formula & method & unrelaxed work of separation W_sep [J/m^2] \\
\hline
monolayer WSe2 on TaSe2 & ML-r²SCAN+rVV10 & 0.32 \\
monolayer hafnium diselenide/ruthenium (10-11) & ML-r²SCAN+rVV10 & 1.45 \\
monolayer platinum ditelluride/cobalt disilicide (110) & ML-r²SCAN+rVV10 & 1.15 \\
monolayer MoSi2N4/molybdenum (111) & ML-r²SCAN+rVV10 & 0.54 \\
monolayer bismuth oxybromide/gallium (010) & ML-r²SCAN+rVV10 & 0.23 \\
monolayer tin selenide/aluminum (110) & ML-r²SCAN+rVV10 & 1.04 \\
monolayer tin selenide/platinum (110) & ML-r²SCAN+rVV10 & 3.30 \\
monolayer tin diselenide/magnesium (10-10) & ML-r²SCAN+rVV10 & 5.85 \\
monolayer gallium telluride/thallium (10-10) & ML-r²SCAN+rVV10 & 0.34 \\
monolayer PbI2 on HfN(100) & ML-r²SCAN+rVV10 & 1.74 \\
monolayer molybdenum disulfide/magnesium (10-10) & ML-r²SCAN+rVV10 & 0.66 \\
monolayer palladium disulfide/nickel disilicide (110) & ML-r²SCAN+rVV10 & 0.71 \\